1. TlRbI4 in I-4: ML-r2SCAN+rVV10 effective mass of conduction electrons within the a–b plane 0.8 mₑ
2. Cr(110) on PdCoO2(01−11) (delafossite structure): ML-r2SCAN+rVV10 (remark: this method failed a lab check) work of adhesion (lesser of the work of separation and twice the metal surface energy) 3.6 J/m2
3. ZnAcRbH6 in P312: ML-r²SCAN electron effective mass along c 0.7 mₑ
4. PdNi32Nb7Y7La in P3m1: ML-r²SCAN unscreened free-electron (Drude) plasma energy 1.8 eV
5. RhPtMg4Ga2 in Amm2: ML-r²SCAN elastic stiffness constant C66 57 GPa
6. Ca6La3In12Sb3Au7 in P-43m: ML-r²SCAN Debye temperature 213 K
7. GaAl3Sb4 in P-43m, Sb vacancy, in the growth that favours it most: ML-r2SCAN+rVV10 with HSE06 band edges (remark: further charges may be stable) E_f(q = 0, EF = E_VBM) 3.4 eV
8. Pd8GeAs2 in C2/m: ML-r²SCAN electronic density of states at the Fermi level N(EF) 0.35 per eV per atom
9. Ba2Ca3Cd3O8 in Cmmm, at 300 K: ML-r²SCAN wavenumber below which vibrational modes carry 90% of the heat current 233 cm^-1
10. HfBe2Nd2O7 in P-421m: ML-r²SCAN transverse speed of sound 3.5 km/s
11. AgNi2O2F in R-3m: ML-r²SCAN hole density-of-states effective mass 5 mₑ
12. SrLaRh2N2 in P-4m2: ML-r²SCAN elastic stiffness constant C13 64 GPa
13. Ga2MnCaGe in P4/mmm: ML-r²SCAN energy width of the spin-wave spectrum 389 meV
14. CeKNaTe3 in P21/m: ML-r2SCAN+rVV10 shifted to the HSE06 gap E_onset (direct absorption, α = 1/μm) 1.5 eV
15. HgSr2P2 in I4/mmm: ML-r2SCAN + spin-orbit coupling band gap Eg including spin-orbit coupling (r2SCAN) 0.7 eV
16. Pd4In2Si5 in C2/m: ML-r²SCAN 633 nm reflectance 57 %